Estimates, from a fitted model

ML-estimated Debye temperature θ_D [kelvins]
Fe2.82Cl0.18Sn4 300
SiNiSb2S6 250
Fe0.16Ni2.84P 390
hexagonal Cr3Cu3Pd2 (P-6m2, no. 187) 340
WFS5 190
H2Ti2Sb2S 250
LaPt3Al 250
BaZnSe2 230
BaNi2In9 200
Fe0.6Co0.4Sb2S4 250
LaRuAg3 190
CaRu2Zr2 270
GdAl2Ir5 290
LaCu3Sn4O12 510
Nb2PbC 300
Ca4Ce8P7 270
Li0.88Nb3O0.34N3.66 (P63/mcm) 490
Sn0.11Ca0.89Se 290
Sm2Re3Si5 350
Zr4Mn2O 310
NdBe13 900
K3CaBr5 170
Eu6Si43W4 430
Li2IrSi2.97Mg0.03 440
monoclinic C3Cr2Y2 (C2/m, no. 12) 460
PrZn2Sn2 240
Mn2.95Sb2Rh0.05 230
O2Ni0.5Co0.5 430
K2Na4Be1.95Mg0.05O5 440
iron monoantimonide (FeSb) 320
VRh0.9Fe0.1 410
dinickel germanide (Ni2Ge) 340